bilayer CuSnP2Se6 by ML-r2SCAN+rVV10 (remark: this method failed a lab check) -> work of separation 0.28 J/m2
bilayer NiBi2O4 by ML-r2SCAN+rVV10 (remark: this method failed a lab check) -> work of separation 0.43 J/m2
bilayer AgIO3 by ML-r2SCAN+rVV10 (remark: this method failed a lab check) -> work of separation 0.74 J/m2
2L-VRuS₄ by ML-r2SCAN+rVV10 (remark: this method failed a lab check) -> work of separation 0.38 J/m2
2L-SiAs by ML-r2SCAN+rVV10 (remark: this method failed a lab check) -> work of separation 0.26 J/m2
bilayer HfNBr (space group 59) by ML-r2SCAN+rVV10 (remark: this method failed a lab check) -> work of separation 0.25 J/m2
2L-ZnAsS₃ by ML-r2SCAN+rVV10 (remark: this method failed a lab check) -> work of separation 0.27 J/m2
2L-NbO₂I by ML-r2SCAN+rVV10 (remark: this method failed a lab check) -> work of separation 0.27 J/m2